Output of a DFT surrogate for materials that may not exist.

Au6Ni3Ga4Zn3 [C2/m] | ML-r²SCAN | absorptive part of the interband relative permittivity at 2 eV: 18.4
SnPt9Ti2 [P4/mmm] | ML-r²SCAN | absorption cross section per unit volume of a small sphere in water from 400 to 700 nm: 7.28 μm²/μm³